Surrogate-model predictions

Q: What does ML-predicted r²SCAN+rVV10 give for I4/mmm Mn2Au(001) on Fd-3m C(110) (remark: this method failed a lab check: work of separation)?
A: The separation work is 4.04 J m-2.

Task: estimate the ML-predicted r²SCAN+rVV10 result for Sn (110) [I4_1/amd]/Nb2Se (100) [C2/m].
Answer: separation work 1.46 J m-2

Task: estimate the ML-predicted r²SCAN+rVV10 result for Re (10-10) [P6_3/mmc]/LaTe (100) [Fm-3m].
Answer: separation work 2.54 J m-2

Q: What does ML-predicted r²SCAN+rVV10 give for ScSi (010) [Cmcm]/Bi2Se3O10 (110) [C2/c] (remark: this method failed a lab check: work of separation)?
A: The separation work is 2.45 J m-2.